Q: What does ML-r2SCAN give for BaSr₂As₂O₈ [P3̄m1]?
A: The mean electron effective mass is 0.43 m_e.